| compound | space group | method | formation enthalpy [eV atom⁻¹] |
|---|---|---|---|
| orthorhombic GaCl2 | Iba2 | ML-r2SCAN+U+rVV10 | -1.16 |